Output of a DFT surrogate for real and hypothetical materials (not first-principles results):

| Formula | Space group | System | Theory | Remark | Result |
|---|---|---|---|---|---|
| amorphous zirconia with a largely disordered Cr3Mg overlayer | - | - | ML-r2SCAN | a learned potential made the glass | unrelaxed work of separation 3.68 J/m² |
| tantalum phosphide (103) [I4_1md] with a discandium carbide (0001) [P-3m1] overlayer | - | - | ML-r2SCAN+rVV10 | this method failed a lab check | work of separation 3.47 J/m² |
| CCuNS | P6_3mc, hexagonal | O replacing N (O_N) | ML-HSE06 | further charges may be stable | transition level above valence band (+1/0) 0.66 eV |
| AlGe2LaSe9Sr2 | C2/c, monoclinic | - | ML-r2SCAN | - | bulk modulus 35.1 GPa |
| G-phase Al12Mn | - | neutral missing Al atom (V_Al), Al-rich | ML-r2SCAN | - | formation energy 1.33 eV |
| GaAs0.8125P0.1875/In0.3125Al0.375Ga0.3125As0.8125P0.1875 on Al0.1875Ga0.8125P(001) | - | - | ML-HSE06 with spin–orbit coupling | this method failed a lab check | electron barrier from the first layer into the second -0.26 eV |
| Fe9GaSi8Ta6 | P3m1, trigonal | - | ML-r2SCAN | - | plasma energy in r2SCAN 1.26 eV |
| FOY | I4_122, tetragonal | - | ML-r2SCAN+rVV10 | - | hole mass 2.45 m_e |
| a-As22Ga15Te63 | - | - | ML-HSE06 | a learned potential made the glass | predicted gap without tail states 1.35 eV |
| AgCs2Ga3PaS7 | P1, triclinic | - | ML-r2SCAN | - | formation energy -1.18 eV per atom |
| Fm-3m CdF2(111) on Cmce BaSiN2(010) | - | - | ML-r2SCAN+rVV10 | this method failed a lab check | work of separation 0.68 J/m² |
| As2CoLaNi | I-4m2, tetragonal | - | ML-r2SCAN | - | bulk modulus 100 GPa |